Approximate values: calculated results with some random noise added.

As for the (Ge_Si + Ge_Si) complex in α-quartz silica (P3221) (remark: Ge_Si–Ge_Si(-2) has rearranged away from the named sites; some electrons of Ge_Si–Ge_Si(-2) may be the host's own; the host may rearrange around Ge_Si–Ge_Si(-2)), the metastable charge-state transition level (-/2-) referenced to the VBM with approximate DFT-r2SCAN comes out at 6.40 eV.
In approximate r2SCAN with HSE06 band edges, the φ_Bp associated with MoNi3 on top of Ge (111) (remark: this method failed its lab check) is about 0.3 eV.
The segregation energy from bulk GaAs obtained with approximate DFT-r2SCAN for substitutional Mn on the Al or Ga site at the Al0.5Ga0.5As/GaAs(001) heterointerface (1.56×10¹⁴/cm²) is about 0.02 eV.
Here the CBO (HfSe2 − HfSSe) for HfSe2 on HfSSe is given by approximate r2SCAN+rVV10 with HSE06 band edges as about 0.09 eV.
Here the binding energy (neutral pair from neutral constituents, isolated defects minus complex) for the (Mn_Ga + Be_Ga) complex in hexagonal gallium nitride is given by approximate DFT-HSE06 as 1.12 eV.
